Estimated by a model fitted to DFT

According to estimated r²SCAN+rVV10, an Au (100)/PdSi (011) junction has a work of separation per unit area of 2.5 J m⁻².
At the estimated r²SCAN+rVV10 level, a Nb3Au (111)/La2O2S (0001) junction (remark: this method failed a lab check: work of separation) shows a work of separation per unit area of 2.6 J m⁻².
At the estimated r²SCAN+rVV10 level, Pm-3m NdHg(111) on Cmcm ZrSi(010) shows a work of separation per unit area of 2 J m⁻².
According to estimated r²SCAN+rVV10, a HfSi (110)/zinc-blende BN (100) junction (remark: this method failed a lab check: work of separation) has a work of separation per unit area of 2.5 J m⁻².
At the estimated r²SCAN+rVV10 level, a Pt2Si (101)/InBi (102) junction shows a work of separation per unit area of 1.4 J m⁻².
At the estimated r²SCAN+rVV10 level, a Nb (100)/YZn (111) junction shows a work of separation per unit area of 3 J m⁻².
At the estimated r²SCAN+rVV10 level, Fd-3m Bi2Ru2O7(100) on Pbca ZnAs(100) (remark: this method failed a lab check: work of separation) shows a work of separation per unit area of 1 J m⁻².
According to estimated r²SCAN+rVV10, a Mo5Si3 (101)/IrAs3 (110) junction (remark: this method failed a lab check: work of separation) has a work of separation per unit area of 3.4 J m⁻².
According to estimated r²SCAN+rVV10, the ZnTiO3 (0001)/Cr (110) interface (remark: this method failed a lab check: a work of adhesion's change between two substrates) has an interface separation energy of 1.2 J m⁻².
According to estimated r²SCAN+rVV10, Pnma SrRuO3(010) on P-31m SrSb2O6(10-12) (remark: this method failed a lab check: work of separation) has a work of separation per unit area of 1.8 J m⁻².
At the estimated r²SCAN+rVV10 level, P-3m1 Ba5Nb4O15(0001) on P3121 GeO2(10-10) shows a work of separation per unit area of 0.9 J m⁻².
At the estimated r²SCAN+rVV10 level, P4/mcc NbTe4(110) on Fm-3m Rh(111) shows a work of separation per unit area of 1.7 J m⁻².